Machine-learning estimates, not calculations

We ran ML-r2SCAN+rVV10 on cubic Al(111)/cubic AlP(111)B (remark: this method failed a lab check: work of separation) and found that its ideal work of separation is 1.01 J/m².
When orthorhombic Cu2SnTe3(010)/cubic TiRu(110) is calculated with ML-r2SCAN+rVV10, the ideal work of separation is 2.2 J/m².
We ran ML-r2SCAN+rVV10 on cubic GaN(110)/rhombohedral RbSmO2(10-14) and found that its ideal work of separation is 0.84 J/m².
When cubic NaI(100)/orthorhombic CaPtO3(011) is calculated with ML-r2SCAN+rVV10, the ideal work of separation is 0.72 J/m².
When hexagonal WN(10-10)/cubic LaSn3(110) is calculated with ML-r2SCAN+rVV10, the ideal work of separation is 1.35 J/m².
We ran ML-r2SCAN+rVV10 on cubic NbC(100)/tetragonal InGaP2(001) [zincblende (100)] (remark: this method failed a lab check: work of separation) and found that its ideal work of separation is 0.88 J/m².
When trigonal ZrTe2(0001)/monoclinic TaSb2(10-1) is calculated with ML-r2SCAN+rVV10, the ideal work of separation is 0.33 J/m².
When Pnma Fe3C(010) on Pm-3m ScAl3(111) is calculated with ML-r2SCAN+rVV10, the ideal work of separation is 3.48 J/m².
When monoclinic ZrTe3(10-1)/cubic TiTc(110) is calculated with ML-r2SCAN+rVV10, the ideal work of separation is 2.54 J/m².
We ran ML-r2SCAN+rVV10 on cubic RbI(110)/monoclinic ScTaO4(110) and found that its ideal work of separation is 0.59 J/m².
We ran ML-r2SCAN+rVV10 on tetragonal NbGa3(112)/cubic GaN(110) (remark: this method failed a lab check: work of separation) and found that its ideal work of separation is 2 J/m².
We ran ML-r2SCAN+rVV10 on rhombohedral NaInS2(10-14)/orthorhombic BaB2Se6(001) and found that its ideal work of separation is 0.29 J/m².